Throughout this document, values are a machine-learned model's estimates of what the named functional would produce, not calculations or measurements. Some random noise has been added.

According to ML-r2SCAN, the segregation energy per atom (most stable interface position minus a position inside the semiconductor) for the Lu3Si5/Ge(111) heterointerface hosting an extra Zr atom between lattice sites (remark: an idealized interface) equals -3.46 eV.
For a system consisting of the Al3Sc(111)/C54-structured TiSi2(111) interface with F at an areal density of 12.6 nm^-2 (remark: not checked against measurements), the ML-r2SCAN relaxed separation energy per unit area is 0.3 J m-2.
In the ML-HSE06 description of substitutional O on the N site complexed with substitutional Sc on the Si site in β-Si3N4 (P63/m), the binding energy (> 0 is attractive) for neutral pair from neutral constituents is 5.30 eV.
Going by ML-r2SCAN, the energy of segregation (dopant at the optimal interface site minus dopant in the semiconductor) for an extra Sc atom between lattice sites where VIr (relaxed from COD 2310206) meets Si(111) (remark: an idealized interface) should be -3.0 eV.
If ML-HSE06 is used for Mg substituting for Hf paired with Li substituting for Hf in m-hafnia, the resulting binding energy Eb (neutral defects, isolated defects minus complex) is 0.5 eV.
The pair binding energy (isolated defects minus complex) for neutral pair from neutral constituents that ML-HSE06 assigns to a cobalt-for-germanium substitution next to the niobium interstitial in zinc-blende Si₀.₅Ge₀.₅ (ordered alloy) is about 1.87 eV.
In ML-r2SCAN, the dopant segregation energy (best interface site relative to the semiconductor interior, negative if the interface is preferred) associated with the C-on-Si substitution sitting between the a-Al0.7Ca0.3O1.35 film and the SiGe3(001) surface (remark: an idealized interface; a learned potential made the glass) is -1.02 eV.
System: an interstitial S atom in the interfacial region of RhSi/Si(110) (remark: an idealized interface); functional: ML-r2SCAN; segregation energy (final minus initial energy as the dopant leaves the semiconductor interior for the best interface site): about -1.70 eV.
In this work, the work of separation after relaxation for Rh(001) in contact with baddeleyite-structured HfO2(-111) across an interface containing F at a dose of 9.2e14 cm^-2 (remark: not checked against measurements) at the ML-r2SCAN level is 1.3 J m-2.
For the binding energy (positive if they attract) (between neutral defects) of interstitial H next to interstitial Pt in rutile TiO2 (P42/mnm), ML-HSE06 yields 0.52 eV.
If you need the segregation energy (minimum dopant energy over interface sites minus its energy within the semiconductor) for substitutional Si sitting between the CuAl2 film and the Ge(110) surface (remark: an idealized interface), ML-r2SCAN gives 0.01 eV.
Q: What is the ML-r2SCAN+rVV10 interfacial work of separation for a film of Bi(0001) on BaO-terminated BaTiO3(001) with S impurities at 5.4e14 cm⁻² at the interface (remark: this method failed a lab check: a work of adhesion's change between two substrates)? A: 0.49 J m-2.
For the C–Cr complex (C_Ge–Cr_i) in α-Ge, the E_bind for neutral defects (isolated defects minus complex) expected from ML-HSE06 is 1.7 eV.
Method: ML-r2SCAN; property: segregation energy (final minus initial energy as the dopant leaves the semiconductor interior for the best interface site); structure: a single Be atom replacing Si at the Si(111) face beneath a layer of Nb3Ge (remark: an idealized interface); value: -1.8 eV.
